Estimated by a model fitted to DFT

Crystal, Functional, Remark, Work of separation W_sep [J m⁻²]
cubic LaRu2(110)/pyrochlore Ca2Nb2O7(110) interface, ML-r²SCAN+rVV10, this method failed a lab check: work of separation, 1.31
Im-3m W(100) on P6/mmm TiB2(0001), ML-r²SCAN+rVV10, -, 6.11
Ni(001)/IrO2(100) (rutile structure) interface, ML-r²SCAN+rVV10, "this method has passed no lab check, and failed one on pairs that react", 3.46
P42/n Nb3Si(100) on Fm-3m SrO(100), ML-r²SCAN+rVV10, this method failed a lab check: work of separation, 1.72
tetragonal TiGa3(112)/orthorhombic Ru5Si3(010) interface, ML-r²SCAN+rVV10, -, 3.65
P6/mmm YB2(10-11) on Pmn21 Cu2MgSiS4(010), ML-r²SCAN+rVV10, this method failed a lab check: work of separation, 1.42
hexagonal Ta4AlC3(0001)/cubic SrTl(111) interface, ML-r²SCAN+rVV10, -, 2.29
hexagonal NdGa2(10-12)/cubic MgAg(110) interface, ML-r²SCAN+rVV10, -, 1.73